# Properties predicted by machine learning for possibly hypothetical materials

When non-crystalline Cr20S80 is calculated with ML-r2SCAN+rVV10 (remark: a learned potential made the glass), the ⟨CN⟩ is 3.2.